Estimated by a model fitted to DFT

- Fm-3m NbN(100) on Cmcm Pd3S(001): surrogate r2SCAN+rVV10 work of interfacial separation 2.06 J m-2
- F-43m LiAlSi(110) on P-4m2 InGaP2(112) [zincblende (110)]: surrogate r2SCAN+rVV10 work of interfacial separation 1.97 J m-2
- I-42m Cu2CdGeTe4(110) on R-3m Sb2Te3(0001): surrogate r2SCAN+rVV10 work of interfacial separation 0.3 J m-2
- Pm-3m LaPd3(110) on Fm-3m Ag(100): surrogate r2SCAN+rVV10 work of interfacial separation 2.61 J m-2
- hexagonal NbN(10-12)/PdAs2(100) stack: surrogate r2SCAN+rVV10 work of interfacial separation 3.5 J m-2
- YMg(110)/SrN2O6(110) stack: surrogate r2SCAN+rVV10 (remark: this method failed a lab check: work of separation) work of interfacial separation 3.32 J m-2
- P63/mmc MnBi(10-10) on Fm-3m SrCl2(110): surrogate r2SCAN+rVV10 (remark: this method failed a lab check: work of separation) work of interfacial separation 0.38 J m-2
- R-3c InBO3(10-14) on P4/nmm Ba2OTe(001): surrogate r2SCAN+rVV10 work of interfacial separation 0.77 J m-2
- cubic TaN(100)/CaI2(0001) stack: surrogate r2SCAN+rVV10 (remark: this method failed a lab check: work of separation) work of interfacial separation 0.33 J m-2
- MgPd(111)/Nb(100) stack: surrogate r2SCAN+rVV10 work of interfacial separation 3.51 J m-2
- PrMg(110)/ZnSe(110) stack: surrogate r2SCAN+rVV10 (remark: this method failed a lab check: work of separation) work of interfacial separation 1.75 J m-2
- tetragonal MoO2(001)/Co2B(110) stack: surrogate r2SCAN+rVV10 work of interfacial separation 2.67 J m-2